CaCdCl4 (P2/m) | ML-r²SCAN+rVV10 | predicted band gap: 4.50 eV
B6IrRu2O15 (I4mm) | ML-DFT-r2SCAN | predicted band gap: 0.16 eV
La4SbTe2Se (P2/m) | ML-r²SCAN+rVV10 | predicted band gap: 0.00 eV
C5H13N3O3 (P-1) | ML-r²SCAN+rVV10 | predicted band gap: 4.66 eV
Ag3In2Al3P2S6 (P-4m2) | ML-r²SCAN+rVV10 | predicted band gap: 1.19 eV
Sr4GaMg (P4/mmm) | ML-DFT-r2SCAN | predicted band gap: 0.00 eV
La2Rh2In (Cmmm) | ML-DFT-r2SCAN | predicted band gap: 0.00 eV
BaScCuTe3 (P21/m) | ML-DFT-r2SCAN | predicted band gap: 0.45 eV
TaO12Tl3 (P4/mmm) | ML-DFT-r2SCAN | predicted band gap: 0.06 eV
CuSeO4 (P21/m) | ML-r²SCANh | predicted band gap: 2.95 eV
ScAl3 (Pm-3m) | ML-MS2 | predicted band gap: 0.00 eV
Fe5N2Se (I4/mmm) | ML-DFT-r2SCAN | predicted band gap: 0.00 eV
Be2Ga4Fe2Te7 (P31m) | ML-r²SCAN+rVV10 | predicted band gap: 0.20 eV
Ba6Ho6Mn23Rh9 (I-4m2) | ML-DFT-r2SCAN (remark: 4f levels left out) | predicted band gap: 0.00 eV
Fr2CaMnBr6 (R-3) | ML-r²SCAN+U+rVV10 | predicted band gap: 4.28 eV
CuTa3Co8 (P6/mmm) | ML-DFT-r2SCAN | predicted band gap: 0.00 eV